Predictions of a model fitted to DFT for known or invented materials (not calculations)

We ran ML-r2SCAN+U on monoclinic ZnMnGd2O6 [P21/c] (at 300 kelvin) and found that its coherence contribution to lattice thermal conductivity in percent is 8.8.

We ran ML-r2SCAN on tetragonal HgZnCuF6 [P42nm] and found that its hole eff. mass (ab plane) is 11.0 m_e.

We ran ML-r2SCAN with HSE06 band edges on Li at an interstitial site (Li_i) in monoclinic scandium sesquiselenide [C2/m] (under the most favorable growth conditions for the defect) (remark: further charges may be stable) and found that its defect formation energy ΔHD,q (q = 0, EF = EV) is 0.02 eV.

We ran ML-r2SCAN on monoclinic ordered Hf1.5Ti0.5N [C2/m] and found that its maximum plasma energy ħω_p is 3.52 eV.

When orthorhombic GaAu8Ag4 [Pmm2] is calculated with ML-r2SCAN, the formation energy with SOC is -0.04 eV per atom.

We ran ML-r2SCAN on monoclinic Sc7Te3 [C2/m] and found that its reflectance at 450 nm is 40.0 %.

We ran ML-r2SCAN on LaMg5Ag2 [Immm] and found that its lightness (L*) is 86.5.

When monoclinic Sn4ZnAlY4 [C2/c] is calculated with ML-r2SCAN, the interband ε2 at 0.75 eV is 35.7.

We ran ML-r2SCAN+rVV10 on monoclinic IrInCl6 [C2] and found that its zero-point energy is 35.9 meV/atom.

We ran ML-r2SCAN+rVV10 and r2SCAN on rhombohedral In2MgSe2O2 [R-3m] and found that its electron polaron mass is 0.202 m_e.

We ran ML-r2SCAN on monoclinic Hg7Cr4NaO16 [Cm] and found that its isochoric specific heat capacity (298 K) is 0.293 J/g·K.

We ran ML-r2SCAN on tetragonal AlY4 [I4/m] and found that its Poisson's coefficient ν is 0.250.